Estimated by a model fitted to DFT

{"compound": "NaCl-type PaAs (100)/B2 TmTl (100) junction", "method": "ML-r2SCAN+rVV10", "work of separation W_sep [J/m²]": 2.15}
{"compound": "cubic AuZn (110)/cubic SrS (100) junction", "method": "ML-r2SCAN+rVV10", "remark": "this method failed a lab check: work of separation", "work of separation W_sep [J/m²]": 0.75}
{"compound": "P4/mmm Sr2Nb5O9(001) on I4/mcm Ba3TiS5(001)", "method": "ML-r2SCAN+rVV10", "remark": "this method failed a lab check: work of separation", "work of separation W_sep [J/m²]": 0.87}
{"compound": "P42/mnm CoGa3(111) on P63/mmc Ti2AlN(0001)", "method": "ML-r2SCAN+rVV10", "work of separation W_sep [J/m²]": 4.03}
{"compound": "Pm-3m Fe4N(100) on I-42d CuInS2(110)", "method": "ML-r2SCAN+rVV10", "remark": "this method failed a lab check: work of separation", "work of separation W_sep [J/m²]": 2.37}
{"compound": "rhombohedral Al2O3 (11-23)/B1 KF (100) junction", "method": "ML-r2SCAN+rVV10", "work of separation W_sep [J/m²]": 1.1}
{"compound": "Fm-3m Na2Se(110) on Fm-3m KI(100)", "method": "ML-r2SCAN+rVV10", "work of separation W_sep [J/m²]": 0.23}
{"compound": "tetragonal SrTiN2 (001)/orthorhombic Sb2Se3 (100) junction", "method": "ML-r2SCAN+rVV10", "work of separation W_sep [J/m²]": 0.48}